Predictions of a model fitted to DFT (not calculations)

[ML-r2SCAN] MgFeGe [#129] (remark: without LO-TO splitting): maximum zone-center phonon frequency (no LO-TO splitting) = 287 cm^-1
[ML-r²SCAN+U] Mg6CrO8 [#225] (remark: without LO-TO splitting): maximum zone-center phonon frequency (no LO-TO splitting) = 630 cm^-1
[ML-r²SCAN+rVV10] C14H21NO3 [#4] (remark: without LO-TO splitting): maximum zone-center phonon frequency (no LO-TO splitting) = 3230 cm^-1
[ML-r²SCAN+rVV10] Ag2MgSiO4 [#7] (remark: without LO-TO splitting): maximum zone-center phonon frequency (no LO-TO splitting) = 917 cm^-1
[ML-r2SCAN] Cd2OsH5 [P4/mmm] (remark: without LO-TO splitting): maximum zone-center phonon frequency (no LO-TO splitting) = 1975 cm^-1
[ML-r2SCAN] TlZr3F15 [#167] (remark: without LO-TO splitting): maximum zone-center phonon frequency (no LO-TO splitting) = 627 cm^-1
[ML-r2SCAN] YCuZrS4 [#74] (remark: without LO-TO splitting): maximum zone-center phonon frequency (no LO-TO splitting) = 353 cm^-1
[ML-r2SCAN] K2Cr2SiS6 [#55] (remark: without LO-TO splitting): maximum zone-center phonon frequency (no LO-TO splitting) = 505 cm^-1
[ML-r²SCAN+U] La2ZnTiS6 [#2] (remark: without LO-TO splitting): maximum zone-center phonon frequency (no LO-TO splitting) = 381 cm^-1
[ML-r²SCAN+rVV10] NaVAt5Pb [#1] (remark: without LO-TO splitting): maximum zone-center phonon frequency (no LO-TO splitting) = 204 cm^-1
[ML-r2SCAN] Ba2CaTi3O9 [#123] (remark: without LO-TO splitting): maximum zone-center phonon frequency (no LO-TO splitting) = 770 cm^-1
[ML-r²SCAN+U] SrCoAs2O7 [#14] (remark: without LO-TO splitting): maximum zone-center phonon frequency (no LO-TO splitting) = 923 cm^-1